Al3Sc(111) deposited on ZnGa2O4(001); ML-r2SCAN+rVV10 (remark: this method failed a lab check); work of separation W_sep 1.55 J/m²
Cr(110) deposited on Y2Si2O7(111); ML-r2SCAN+rVV10 (remark: this method failed a lab check); work of separation W_sep 1.55 J/m²
W(110) deposited on Zr-terminated CaZrO3(010); ML-r2SCAN+rVV10 (remark: this method failed a lab check); work of separation W_sep 1.98 J/m²
Pb(111) deposited on PdCoO2(01−12); ML-r2SCAN+rVV10 (remark: this method failed a lab check); work of separation W_sep 1.26 J/m²